Neural-network predictions (not first-principles results).

CaTe2 in Pa-3 by ML-r²SCAN and r²SCAN+rVV10 -> static dielectric constant ε0 10.3
NaLi3GeO4 in I4/m by ML-DFT (r2SCAN) -> static dielectric constant ε0 7.7
Eu2BN2Br in R-3m by ML-PBEsol+U -> static dielectric constant ε0 9.3
Sr3YMn2W2O12 in C2/c by ML-r²SCAN+U and HSE06 -> static dielectric constant ε0 26.5
strontium molybdenum oxide (Sr3Mo2O8) in C2 by ML-r²SCAN+U and HSE06 -> static dielectric constant ε0 14.8
BiFeO3 in R3c by ML-PBEsol+U -> static dielectric constant ε0 48.2
titanium tin oxide (TiSnO3) in R3m by ML-r²SCANh -> static dielectric constant ε0 66
Al3O3N in R-3m by ML-DFT (r2SCAN) -> static dielectric constant ε0 9.3